Surrogate-model predictions

Fd-3m Ge(111) on P4/nmm PrOI(001); estimated r²SCAN+rVV10; ideal work of separation: 0.26 J m⁻²
Ca2Si(011) (Pnma) deposited on ZrO2(110) (Pca21); estimated r²SCAN+rVV10; ideal work of separation: 1.85 J m⁻²
Y4C5(010) (Pbam) deposited on PbCl2(001) (Pnma); estimated r²SCAN+rVV10 (remark: this method failed a lab check: work of separation); ideal work of separation: 1.33 J m⁻²
Cu3NbS4(110) (P-43m) deposited on ZrSe3(001) (P21/m); estimated r²SCAN+rVV10; ideal work of separation: 0.52 J m⁻²
Zr3AlN(001) (Cmcm) deposited on Na(100) (Im-3m); estimated r²SCAN+rVV10; ideal work of separation: 1.05 J m⁻²
NiTiO3(0001) (R-3) deposited on CaF2(111) (Fm-3m); estimated r²SCAN+rVV10; ideal work of separation: 0.78 J m⁻²
YPd3(110) (Pm-3m) deposited on PdS2(001) (Pbca); estimated r²SCAN+rVV10 (remark: this method failed a lab check: work of separation); ideal work of separation: 1.52 J m⁻²
Na2PtO2(011) (Immm) deposited on CsCuO(100) (Cmcm); estimated r²SCAN+rVV10; ideal work of separation: 0.47 J m⁻²
WC(11-20) (P-6m2) deposited on NiTe2(0001) (P-3m1); estimated r²SCAN+rVV10; ideal work of separation: 1.8 J m⁻²
Au(111) (Fm-3m) deposited on Zr2InN(0001) (P63/mmc); estimated r²SCAN+rVV10; ideal work of separation: 3.77 J m⁻²
Ce(001) on MgGa2O4(001) (spinel type); estimated r²SCAN+rVV10 (remark: this method failed a lab check: a work of adhesion's change between two substrates); ideal work of separation: 1.56 J m⁻²
Pmmn RuB2(001) on I4/mcm Pt3Ge(101); estimated r²SCAN+rVV10; ideal work of separation: 4.15 J m⁻²
Ba2Nb5O9(001) (P4/mmm) deposited on AlInP2(001) (P-4m2) [zincblende (100)]; estimated r²SCAN+rVV10 (remark: this method failed a lab check: work of separation); ideal work of separation: 1.3 J m⁻²
Pm-3n W(100) on I-42d SiO2(001); estimated r²SCAN+rVV10 (remark: this method failed a lab check: work of separation); ideal work of separation: 3 J m⁻²
NbP(103) (I41md) deposited on Cu2ZnGeS4(110) (I-42m); estimated r²SCAN+rVV10 (remark: this method failed a lab check: work of separation); ideal work of separation: 1.02 J m⁻²
Cu3Ge(100) (Pmmn) deposited on HfMo2(110) (Fd-3m); estimated r²SCAN+rVV10; ideal work of separation: 3.9 J m⁻²
LiH(100) (Fm-3m) deposited on Ba2NF(01-12) (R-3m); estimated r²SCAN+rVV10; ideal work of separation: 0.2 J m⁻²
P-6m2 TaN(11-20) on Pnma ZrPtGe(001); estimated r²SCAN+rVV10; ideal work of separation: 3.23 J m⁻²
PdHg(101) (P4/mmm) deposited on Pd4Se(100) (P-421c); estimated r²SCAN+rVV10; ideal work of separation: 2.84 J m⁻²
SrGa4(101) (I4/mmm) deposited on NiS(11-20) (R3m); estimated r²SCAN+rVV10; ideal work of separation: 1.62 J m⁻²
NiS(11-20) (R3m) deposited on NbAu2(11-20) (P6/mmm); estimated r²SCAN+rVV10; ideal work of separation: 2.22 J m⁻²
V3Sn(111) (Pm-3n) deposited on La(111) (Fm-3m); estimated r²SCAN+rVV10; ideal work of separation: 2.8 J m⁻²
PtSe2(0001) (P-3m1) deposited on TaNi3(001) (Pmmn); estimated r²SCAN+rVV10; ideal work of separation: 1.85 J m⁻²
Pnma PtGe(101) on R-3m Bi3Se4(0001); estimated r²SCAN+rVV10; ideal work of separation: 0.79 J m⁻²
Zr5Al3C(0001) (P63/mcm) deposited on Ti2InN(0001) (P63/mmc); estimated r²SCAN+rVV10; ideal work of separation: 4.05 J m⁻²
Ir3Ge7(110) (Im-3m) deposited on TiW(110) (Fd-3m) [bcc (110)]; estimated r²SCAN+rVV10; ideal work of separation: 3.91 J m⁻²
Ti(0001) on LiGaO2(010) (β-NaFeO2 structure); estimated r²SCAN+rVV10 (remark: this method failed a lab check: a work of adhesion's change between two substrates); ideal work of separation: 3.67 J m⁻²
Ni(001) on YAlO3(001) (orthorhombic perovskite type); estimated r²SCAN+rVV10 (remark: this method failed a lab check: a work of adhesion's change between two substrates); ideal work of separation: 1.76 J m⁻²
TmTl(111) (Pm-3m) deposited on MoSe2(0001) (P63/mmc); estimated r²SCAN+rVV10 (remark: this method failed a lab check: work of separation); ideal work of separation: 1.21 J m⁻²
Zr5Al3C(10-11) (P63/mcm) deposited on RbHoSe2(10-14) (R-3m); estimated r²SCAN+rVV10 (remark: this method failed a lab check: work of separation); ideal work of separation: 1.3 J m⁻²
Pm-3m LaPd3(111) on Fm-3m YSb(100); estimated r²SCAN+rVV10; ideal work of separation: 1.61 J m⁻²
P-6m2 LiPd(0001) on P6/mmm YSi2(10-11); estimated r²SCAN+rVV10; ideal work of separation: 2.73 J m⁻²